ML estimates for known or invented materials

Within ML-r2SCAN+rVV10, orthorhombic Cr2Se2S (space group Pna21) is found to have an energy difference between the first and second conduction bands of 0.02 eV.
Within ML-r2SCAN+rVV10, LiCuThTe3 (space group Cmcm) is found to have an energy difference between the first and second conduction bands of 0.20 eV.
Within ML-r2SCAN+rVV10, tetragonal Ba2Ca2As2O (space group I4/mmm) is found to have an energy difference between the first and second conduction bands of 1.20 eV.
monoclinic LaNa2SbS4 (space group P2/m) was studied in ML-r2SCAN, where its energy difference between the first and second conduction bands equals 0.74 eV.
Within ML-r2SCAN, orthorhombic CaAl2(PO4)2F2 (space group P212121) is found to have an energy difference between the first and second conduction bands of 0.72 eV.
trigonal ZnB2O3F2 (space group P31m) was studied in ML-r2SCAN, where its energy difference between the first and second conduction bands equals 2.57 eV.
Within ML-r2SCAN+rVV10, monoclinic P2S5 (space group C2/c) is found to have an energy difference between the first and second conduction bands of 0.03 eV.
ScNbO4 (space group C2/c) was studied in ML-r2SCAN, where its energy difference between the first and second conduction bands equals 0.05 eV.